Machine-learning estimates, not calculations

{"formula": "3C-silicon carbide", "case": "interstitial P diffusion, +1 charge state", "xc": "ML-predicted hybrid DFT (HSE06)", "migration barrier [eV]": 2.01}